Machine-learning estimates, not calculations

At the ML-estimated HSE06 level, the Li–Lu complex (Liᵢ–Lu_Si) in 3C-SiC shows a binding energy (energy cost of separating the pair) for Fermi level at the conduction band minimum of 0.9 eV.